Learned estimates of DFT results for real and hypothetical materials.

Ca4Zn3Ni2Sb3Pt2 (Amm2, #38) by ML-DFT-r2SCAN -> maximum ρλ over the transport axes 60 ×10⁻¹⁶ Ω m²
In4NiMg (Pmma, #51) by ML-DFT-r2SCAN -> maximum ρλ over the transport axes 19 ×10⁻¹⁶ Ω m²
Y2LiSi2 (P4/mbm, #127) by ML-DFT-r2SCAN -> maximum ρλ over the transport axes 33 ×10⁻¹⁶ Ω m²
CuGa2Cr7Ti20Mg7 (P4/mmm, #123) by ML-DFT-r2SCAN -> maximum ρλ over the transport axes 80 ×10⁻¹⁶ Ω m²
Zn5Ni6Mn (Cmmm, #65) by ML-DFT-r2SCAN -> maximum ρλ over the transport axes 23 ×10⁻¹⁶ Ω m²
ScCoZn2 (Immm) by ML-DFT-r2SCAN -> maximum ρλ over the transport axes 29 ×10⁻¹⁶ Ω m²
Ga2Pd3Ca2 (Cmcm, #63) by ML-DFT-r2SCAN -> maximum ρλ over the transport axes 25 ×10⁻¹⁶ Ω m²
SnPd5Li (C2/m, #12) by ML-DFT-r2SCAN -> maximum ρλ over the transport axes 18 ×10⁻¹⁶ Ω m²
Ni2ZrErP2 (P-3m1, #164) by ML-DFT-r2SCAN -> maximum ρλ over the transport axes 22 ×10⁻¹⁶ Ω m²
YReSn2 (Cmcm) by ML-DFT-r2SCAN -> maximum ρλ over the transport axes 41 ×10⁻¹⁶ Ω m²
Mo2WTi3B4 (Pm, #6) by ML-DFT-r2SCAN -> maximum ρλ over the transport axes 29 ×10⁻¹⁶ Ω m²
ReNb2Ir3 (P4/mmm) by ML-DFT-r2SCAN -> maximum ρλ over the transport axes 9 ×10⁻¹⁶ Ω m²